Calculated results with some random noise added

We ran approximate HSE06 on Ta occupying one Hf site directly beside a single Zr atom replacing Hf in monoclinic HfO2 [P21/c] and found that its binding energy with the Fermi level at mid-gap is 0.04 eV.